Estimated by a model fitted to DFT

compound & theory & remark & work of separation [J/m2] \\
\hline
V (111)/MoP (0001) & ML-predicted r2SCAN+rVV10 & - & 5.2 \\
R-3m SrSn2As2(0001) on C2/m As2Te3(001) & ML-predicted r2SCAN+rVV10 & this method failed a lab check: work of separation & 0.4 \\
P6/mmm VB2(10-12) on P6/mmm LaGa2(10-12) & ML-predicted r2SCAN+rVV10 & - & 2.7 \\
Cmcm CrB(010) on Fm-3m Al(100) & ML-predicted r2SCAN+rVV10 & - & 5.1 \\